ordered Ba₀.₂₅Sr₀.₇₅O (Cmmm); ML-r²SCAN; vibrational Helmholtz free energy at 100 K 34.4 meV atom⁻¹
AlS₉ScSnSr₅ (I-4), T = 300 K; ML-r²SCAN; four-phonon scattering as a percentage of all scattering of heat-carrying phonons 12.8